Estimates only: a machine-learned model predicted what each named method would give, and no value below is a calculation or measurement. Some random noise has been added.

Estimated neutral-pair binding energy for one Li atom in an interstitial position paired with the W interstitial at nearest-neighbour distance in Si2N2O (ML-HSE06): about 0.80 eV.
What does ML-HSE06 give for the interstitial binding energy (relative to the existing neutral cluster and a distant neutral interstitial, positive if bound) of the O_i defect bound to the vacancy-dopant cluster C2V in Si? 2.69 eV.
In the ML-HSE06 description of an interstitial Na atom with the Se_Ge substitutional defect as its nearest neighbour in Ge (Fd-3m), the binding energy (separated minus paired, all defects neutral) is 0.4 eV.
The ML-HSE06 functional places the neutral-interstitial binding energy for an interstitial Zn atom held at a vacancy with four Ga on neighbouring lattice sites in Ge at 3.2 eV.
The ML-r2SCAN functional places the segregation energy (minimum dopant energy over interface sites minus its energy within the semiconductor) for AuGa on SiGe(110) with the Ag interstitial at the interface (remark: an idealized interface) at -2.4 eV.
